Estimates for ideal, clean interfaces

Formula  Functional  Remark  Result
hexagonal Cd(0001)/cubic AuZn(110) interface  ML-r2SCAN+rVV10  -  work per unit area to separate the interface into two free surfaces 1.5 J m-2
B2 YbIn(111)/cubic La(100) interface  ML-r2SCAN+rVV10  -  work per unit area to separate the interface into two free surfaces 1.99 J m-2
P4/mmm TiAl(110) on P42/mnm CrO2(101)  ML-r2SCAN+rVV10  -  work per unit area to separate the interface into two free surfaces 3.92 J m-2
CuAu(101) on top of W5Si3(101)  ML-r2SCAN+rVV10  this method has passed no lab check, and failed one on pairs that react  reversible work per unit area to separate the interface into two free surfaces 3.16 J m-2
P-421c Pd4Se(001) on P63/mmc Er(0001)  ML-r2SCAN+rVV10  -  work per unit area to separate the interface into two free surfaces 4.55 J m-2
Fm-3m K2O(111) on Pna21 ZnGeN2(010)  ML-r2SCAN+rVV10  -  work per unit area to separate the interface into two free surfaces 0.58 J m-2
orthorhombic BaMgF4(010)/tetragonal AuI(001) interface  ML-r2SCAN+rVV10  -  work per unit area to separate the interface into two free surfaces 0.2 J m-2
P63/mmc NiSb(10-11) on P6/mmm YGa2(0001)  ML-r2SCAN+rVV10  -  work per unit area to separate the interface into two free surfaces 2.97 J m-2